Machine-learning estimates for real and hypothetical materials (not calculations)

Calculations on the orthorhombic Zn2VN3 (010) surface in Imm2, orthorhombic (from the bulk band edges) with ML-DFT (r2SCAN) yield an ionization potential (IP) of 5.46 eV. Calculations on the orthorhombic Al5BN6 (010) surface in Cmc2_1, orthorhombic (from the bulk band edges) with ML-hybrid DFT (HSE06) yield an ionization potential (IP) of 6.59 eV. Calculations on the triclinic C12H36AgBiI12N4 (1-11) surface in P-1, triclinic (from the bulk band edges) with ML-hybrid DFT (HSE06) yield an ionization potential (IP) of 6.01 eV. Calculations on the orthorhombic CaCo2O3 (100) surface in Pmmn, orthorhombic (from the bulk band edges) with ML-DFT (r2SCAN) yield an ionization potential (IP) of 3.98 eV. With ML-hybrid DFT (HSE06), we obtain for the rhombohedral TlLuS2 (10-14) surface in R-3m, rhombohedral (from the bulk band edges) an ionization potential (IP) of 4.55 eV. Calculations on the orthorhombic BaLaZnAmO5 (001) surface in Fmmm, orthorhombic (from the bulk band edges) with ML-hybrid DFT (HSE06) yield an ionization potential (IP) of 3.97 eV. With ML-hybrid DFT (HSE06), we obtain for the tetragonal Na10O3Br4 (100) surface in I4/mmm, tetragonal (from the bulk band edges) an ionization potential (IP) of 4.67 eV. With ML-hybrid DFT (HSE06), we obtain for the rhombohedral Nd(HCO2)3 (01-11) surface in R3m, rhombohedral (from the bulk band edges) (remark: 4f levels left out) an ionization potential (IP) of 7.52 eV. With ML-hybrid DFT (HSE06), we obtain for the orthorhombic RaSrAl4O8 (010) surface in Imm2, orthorhombic (from the bulk band edges) an ionization potential (IP) of 7.40 eV. Calculations on the tetragonal Ga2GeTe4 (103) surface in I-4, tetragonal (from the bulk band edges) with ML-DFT (r2SCAN) yield an ionization potential (IP) of 4.87 eV. With ML-hybrid DFT (HSE06), we obtain for the monoclinic S12H12Cl4Cu2N6 (11-1) surface in C2/c, monoclinic (from the bulk band edges) an ionization potential (IP) of 6.43 eV. Calculations on the trigonal LaAl(PO4)2 (01-12) surface in P-3m1, trigonal (from the bulk band edges) with ML-DFT (r2SCAN) yield an ionization potential (IP) of 7.99 eV. Calculations on the (11-2) surface of NiGa2O4 in Cm (from the bulk band edges) with ML-r²SCAN+U yield an ionization potential (IP) of 6.23 eV. Calculations on the monoclinic Mg2TaN3 (110) surface in C2/c, monoclinic (from the bulk band edges) with ML-DFT (r2SCAN) yield an ionization potential (IP) of 4.13 eV. Calculations on the monoclinic Ag3Cr3TiS8 (021) surface in Cm, monoclinic (from the bulk band edges) with ML-hybrid DFT (HSE06) yield an ionization potential (IP) of 6.13 eV. Calculations on the monoclinic Sn2In2O7 (11-1) surface in C2/m, monoclinic (from the bulk band edges) with ML-DFT (r2SCAN) yield an ionization potential (IP) of 7.73 eV. Calculations on the (10-10) surface of BaFe4O7 in P63/m (from the bulk band edges) with ML-hybrid DFT (HSE06) yield an ionization potential (IP) of 6.12 eV. With ML-hybrid DFT (HSE06), we obtain for the monoclinic CdSiTe3 (401) surface in C2/m, monoclinic (from the bulk band edges) an ionization potential (IP) of 5.51 eV. Calculations on the tetragonal Li4Ru2OBr10 (001) surface in I4/mmm, tetragonal (from the bulk band edges) with ML-r²SCAN+rVV10 yield an ionization potential (IP) of 6.31 eV. With ML-r²SCAN+rVV10, we obtain for the monoclinic Ba2TeIn2P4 (001) surface in C2/m, monoclinic (from the bulk band edges) an ionization potential (IP) of 3.80 eV. With ML-hybrid DFT (HSE06), we obtain for the monoclinic YV3O9 (11-2) surface in C2/c, monoclinic (from the bulk band edges) an ionization potential (IP) of 9.37 eV. Calculations on the monoclinic KZnVO4 (010) surface in P2_1/c, monoclinic (from the bulk band edges) with ML-DFT (r2SCAN) yield an ionization potential (IP) of 7.06 eV. With ML-hybrid DFT (HSE06), we obtain for the orthorhombic CeBiTe3 (001) surface in Pnma, orthorhombic (from the bulk band edges) an ionization potential (IP) of 5.32 eV. With ML-DFT (r2SCAN), we obtain for the hexagonal Ac3CuSnS7 (11-21) surface in P6_3, hexagonal (from the bulk band edges) an ionization potential (IP) of 5.33 eV. Calculations on the rhombohedral Zn2NiTeO6 (10-14) surface in R-3m, rhombohedral (from the bulk band edges) with ML-r²SCAN+U yield an ionization potential (IP) of 7.00 eV. With ML-r²SCAN+rVV10, we obtain for the trigonal BaRaMg4As4 (01-18) surface in P-3m1, trigonal (from the bulk band edges) an ionization potential (IP) of 3.83 eV. Calculations on the orthorhombic Cd(OH)Cl (021) surface in Pnma, orthorhombic (from the bulk band edges) with ML-hybrid DFT (HSE06) yield an ionization potential (IP) of 8.21 eV. Calculations on the (001) surface of Y2Mn(SO4)2(TeO3)2 in P-1 (from the bulk band edges) with ML-r²SCAN+U yield an ionization potential (IP) of 6.26 eV. Calculations on the orthorhombic Nb2CTe10 (001) surface in P2_12_12, orthorhombic (from the bulk band edges) with ML-r²SCAN+rVV10 yield an ionization potential (IP) of 4.77 eV. With ML-DFT (r2SCAN), we obtain for the monoclinic CaNb2O6 (010) surface in P2_1/c, monoclinic (from the bulk band edges) an ionization potential (IP) of 7.27 eV. With ML-DFT (r2SCAN), we obtain for the orthorhombic Nd2Lu2TiSiO10 (210) surface in Pnma, orthorhombic (from the bulk band edges) (remark: 4f levels left out) an ionization potential (IP) of 6.55 eV. With ML-DFT (r2SCAN), we obtain for the monoclinic CaAlGeN3 (100) surface in P2_1, monoclinic (from the bulk band edges) an ionization potential (IP) of 4.20 eV.